Throughout this document, values are a machine-learned model's estimates of what the named functional would produce, not calculations or measurements. Some random noise has been added.

The short answer is that the ML-predicted HSE06 interstitial trapping energy for Au at an interstitial site added to the SeV complex in germanium (remark: all defects neutral) is 4.1 eV.
In this work, the attachment energy (one extra neutral interstitial joining a neutral cluster, positive if bound) for an interstitial Hf atom added to the vacancy-centred As2V cluster in Ge (Fd-3m) at the ML-predicted HSE06 level is about 2.84 eV.
With ML-predicted HSE06, the neutral binding energy (referenced to the two isolated neutral defects, positive if pairing is favoured) for the first-neighbour pair formed by C at a site normally held by Ge and Zn substituting for Ge in germanium is 0.21 eV.
Turning to Si (Fd-3m) containing an extra Pd atom between lattice sites attached to a single Te2V defect, the ML-predicted HSE06 incremental binding energy (separate cluster and interstitial minus the combined complex, all neutral) amounts to 2.6 eV.
Modelling a defect pair in silicon with the Cr_Si substitutional defect next to Mo on a host lattice site with ML-predicted HSE06, one finds that the defect binding energy (pair and separate parts all uncharged, positive means bound) is about 1.5 eV.
Question: For Si (Fd-3m) with the Li interstitial sitting right next to an interstitial Fe atom, what is the pair binding energy (neutral charge states, negative if unbound) in ML-predicted HSE06? Answer: about 0.9 eV.
The ML-predicted HSE06 number for the neutral-pair binding energy (positive when the pair is more stable than its separate neutral parts) of a single Co interstitial as a nearest neighbour of an extra C atom between lattice sites in SiGe, ordered as zinc blende (the real alloy is random) is about 1.21 eV.
If ML-predicted HSE06 is used for substitutional Ca on the Ge site immediately neighbouring Ba on the Ge sublattice in Ge, the resulting pair binding energy (energy of the isolated neutral defects minus that of the neutral pair) is about 2.3 eV.
The ML-predicted HSE06 value of the binding energy (energy released when two neutral defects form a neutral pair) for a defect pair in SiGe with a single Nb interstitial next to In on the Ge sublattice is about 1.4 eV.
This section concerns an extra Co atom between lattice sites bound to the Sn3V complex in Ge (remark: all defects neutral), whose stepwise interstitial binding energy in ML-predicted HSE06 is 2.1 eV.
The entry for a dopant-vacancy complex of composition Si2Sb2V in Ge (Fd-3m) records the ML-predicted HSE06 total complex binding energy (summed formation energies of the neutral constituents minus that of the neutral cluster) as 2.71 eV.
The ML-predicted HSE06 number for the pair dissociation energy (energy needed to split the neutral pair into isolated neutral defects) of substitutional P on the Si site directly beside substitutional Sr in Si is about 1.90 eV.
The predicted binding energy for the first-neighbour pair formed by substitutional Re and the Ta interstitial in Ge (remark: all defects neutral), using ML-predicted HSE06, is 2.42 eV.
Q: What is the ML-predicted HSE06 binding energy (energy released when two neutral defects form a neutral pair) for the nearest-neighbour pair of the Na_i defect and an interstitial N atom in SiGe, ordered as zinc blende (the real alloy is random)? A: 1.60 eV.
